# Output of a DFT surrogate for real and hypothetical materials (not calculations)

We ran ML-HSE06 on Ca2Bi2TiNb2O12 in R-3m and found that its predicted energy band gap is 3.38 eV.